Properties predicted by machine learning for materials that may not exist (not calculations):

ML-r2SCAN meta-GGA run on YSc5N6 (space group C2/m) finished: static dielectric constant κ = 69
ML-r²SCAN+U and HSE06 run on AlCO4·H2O (space group #15) finished: static dielectric constant κ = 5.31
ML-r2SCAN meta-GGA run on AsBBa3O3 (space group #147) finished: static dielectric constant κ = 14.1
ML-r²SCAN and PBEsol+U run on Sr2CaFeO3S (space group P4/nmm) finished: static dielectric constant κ = 18.7
ML-r2SCAN meta-GGA run on Sc17AlIr6O36 (space group Cm) finished: static dielectric constant κ = 15.3
ML-r2SCAN meta-GGA run on LaO13Sr3Ta3 (space group #1) finished: static dielectric constant κ = 35.9
ML-r²SCAN+U, with HSE06's ε∞ run on AcCuGdO6Ti (space group #7) finished: static dielectric constant κ = 38.8
ML-r²SCAN and r²SCAN+rVV10 run on KS2Tb (space group #166) finished: static dielectric constant κ = 11.1
ML-r2SCAN meta-GGA run on AgAlBe2S4 (space group #5) finished: static dielectric constant κ = 7.9
ML-r²SCAN+D4 run on Ac6I10Pt (space group #2) finished: static dielectric constant κ = 10.7
ML-r²SCAN and r²SCAN+rVV10 run on BaGe2S5 (space group #128) finished: static dielectric constant κ = 8.6
ML-r²SCANh run on F6GeNa2Nb4O16Zn4 (space group #12) finished: static dielectric constant κ = 14.5
ML-r2SCAN meta-GGA run on Cl6ORa4 (space group #137) finished: static dielectric constant κ = 7.6
ML-r²SCAN and r²SCAN+rVV10 run on MgMnRb2Sc2Se6 (space group #121) finished: static dielectric constant κ = 11.3
ML-r2SCAN meta-GGA run on N2Sc4Te3 (space group #12) finished: static dielectric constant κ = 22.0
ML-HSEsol run on Ca28Ga2Te24Se7 (space group R3m) finished: static dielectric constant κ = 11.3
ML-r²SCAN+U and HSE06 run on Ag2MgO4 (space group #141) finished: static dielectric constant κ = 8.8
ML-r2SCAN meta-GGA run on F22Fe3ISi3Sn (space group #4) finished: static dielectric constant κ = 8.6
ML-HSEsol run on Ag2As2K3Rb (space group #6) finished: static dielectric constant κ = 10.5
ML-r²SCAN+rVV10 run on LaO5Tc (space group #2) finished: static dielectric constant κ = 10.9
ML-r²SCANh run on NbSbO4 (space group Pc) finished: static dielectric constant κ = 43.1
ML-r2SCAN meta-GGA run on LiS2Y (space group #62) finished: static dielectric constant κ = 12.6
ML-r2SCAN meta-GGA run on F6Rb2Th (space group #189) finished: static dielectric constant κ = 7.8
ML-r2SCAN meta-GGA run on Nd2O6TiZn (space group #15) finished: static dielectric constant κ = 30.6
ML-r2SCAN meta-GGA run on As4CaCd4Mg (space group #9) finished: static dielectric constant κ = 25.9
ML-r2SCAN meta-GGA run on Ga2N4Sr3 (space group #52) finished: static dielectric constant κ = 20.0
ML-r²SCANh run on O4Zn2Zr (space group #91) finished: static dielectric constant κ = 16.9
ML-r2SCAN meta-GGA run on AsBaF7 (space group #2) finished: static dielectric constant κ = 7.5
ML-r²SCAN+rVV10 and HSE06 run on Ba(C2H8N2)(C2O4) (space group C2/m) finished: static dielectric constant κ = 5.35
ML-r²SCAN+U and HSE06 run on Zr15VO32 (space group P1) finished: static dielectric constant κ = 20.1
ML-r2SCAN meta-GGA run on Ba2La8O33PbZr9 (space group #158) finished: static dielectric constant κ = 47.4
ML-r2SCAN meta-GGA run on magnesium dititanate (space group #15) finished: static dielectric constant κ = 33.9